Estimated by a model fitted to DFT

crystal  symmetry  case  theory  remark  result
tetragonal SrTiO₃  -  defect pair of N replacing O and Ni replacing Sr  ML-predicted HSE06  shallow levels aren't counted  ε(-/2+) − Ev 1.72 eV
beta-Si₃N₄  -  defect pair of Y replacing Si and a Si vacancy  ML-predicted HSE06  shallow levels aren't counted  ε(4-/3-) − Ev 3.68 eV
4H-SiC  P6₃mc  defect pair of N replacing C and the Co interstitial  surrogate HSE06  shallow levels aren't counted  ε(0/+) − Ev 2.31 eV
monoclinic ZrO₂  -  defect pair of the F interstitial and interstitial O  estimated HSE06  shallow levels aren't counted  ε(3-/-) − Ev 2.6 eV
ordered Hf₀.₅Zr₀.₅O₂  Pc  defect pair of Ga replacing Hf and S replacing O, chemically ordered alloy  ML-predicted HSE06  shallow levels aren't counted  ε(+/3+) − Ev 2.04 eV
zircon-type HfSiO₄  -  defect pair of La replacing Hf and the Cu interstitial  ML-HSE06  shallow levels aren't counted  ε(+/2+) − Ev 0.76 eV
cubic CaF₂  -  defect pair of N replacing F and the vanadium interstitial  ML-predicted HSE06  shallow levels aren't counted  ε(-/0) − Ev 6.71 eV
wurtzite GaN  P63mc  Cd on Ga's site next to Cu on Ga's site  ML-predicted HSE06  shallow levels aren't counted  ε(3-/2-) − Ev 2.39 eV
wurtzite AlN  P63mc  Nb on Al's site next to Y on Al's site  estimated HSE06  shallow levels aren't counted  ε(2-/-) − Ev 5.52 eV
wurtzite ZnO  -  defect pair of Ge replacing Zn and Sn replacing Zn  estimated HSE06  shallow levels aren't counted  ε(2+/4+) − Ev 1.4 eV
low quartz (SiO₂)  -  defect pair of Hf replacing Si and the Be interstitial  surrogate HSE06  shallow levels aren't counted  ε(-/0) − Ev 7.75 eV
zinc blende GaAs  -  defect pair of Si replacing Ga and W replacing Ga  ML-predicted HSE06  shallow levels aren't counted  ε(+/2+) − Ev 0.75 eV
zinc blende ZnSe  -  defect pair of Ge replacing Zn and N replacing Se  surrogate HSE06  shallow levels aren't counted  ε(-/+) − Ev 1.85 eV
diamond (C)  -  defect pair of a substitutional Bi impurity and a substitutional Ru impurity  ML-estimated HSE06  shallow levels aren't counted  ε(2-/-) − Ev 5.29 eV
diamond cubic Si  -  defect pair of a substitutional Te impurity and the Co interstitial  ML-predicted HSE06  shallow levels aren't counted  ε(0/+) − Ev 1.1 eV
ZrSiO4  I41/amd  C on Zr's site next to interstitial K  ML-predicted HSE06  shallow levels aren't counted  ε(+/2+) − Ev 0.52 eV